Machine-learning estimates, not calculations

| crystal | symmetry | system | theory | remark | result |
|---|---|---|---|---|---|
| β-Ga2O3 | - | Fe_Ga-Ni_Ga complex | surrogate HSE06 | shallow levels aren't counted | 0/-1 level, VBM-referenced 1.65 eV |
| monoclinic HfO2 | P21/c | vacant O site paired with Be at an interstitial site at nearest-neighbour distance | estimated HSE06 | shallow levels aren't counted | +4/+2 level, VBM-referenced 2.76 eV |
| diamond-cubic Ge | Fd-3m | complex of a hydrogen atom at an interstitial site and a sodium interstitial | ML-predicted HSE06 | - | neutral binding energy 1.36 eV |
| zinc-blende InP | - | Ca_In-P_In pair | surrogate HSE06 | - | binding energy of the neutral pair 1.59 eV |